Neural-network predictions (not first-principles results)

We ran ML-r²SCAN+rVV10 on a cubic TaC (100)/tetragonal SnO2 (110) junction, lattice match 2 and found that its interface dipole is -2.20 eV. We ran ML-r²SCAN+rVV10 on a rhombohedral KSmS2 (0001)/foordite SnNb2O6 (100) junction and found that its interface dipole is -2.14 eV. We ran ML-r²SCAN+rVV10 on a rhombohedral NaScO2 (0001)/orthorhombic MgSiN2 (010) junction and found that its interface dipole is -1.97 eV. We ran ML-r²SCAN+rVV10 on a zircon-type HfSiO4 (101)/monoclinic Y2SiO5 (20-1) junction, lattice match 2 and found that its interface dipole is -0.32 eV.